According to ML-DFT-HSE06, amorphous Ge44Si5Se35Te16 (remark: a learned potential made the glass) has an estimated energy gap excluding band tails of 1.64 eV.
According to ML-DFT-r2SCAN, amorphous C61Mg28Ti11 oxide (remark: a learned potential made the glass) has an estimated energy gap including band tails of 2.87 eV.
According to ML-DFT-HSE06, a-Ge$_{18}$Te$_{82}$ (at.%) (remark: a learned potential made the glass) has an estimated energy gap excluding band tails of 1.23 eV.
At the ML-DFT-HSE06 level, a-Sc$_{2}$O$_{3}$–SiO$_{2}$–Al$_{2}$O$_{3}$ (45.3 mol% Sc$_{2}$O$_{3}$, 43.8 mol% SiO$_{2}$, 10.9 mol% Al$_{2}$O$_{3}$) (remark: a learned potential made the glass) shows an estimated energy gap including band tails of 5.44 eV.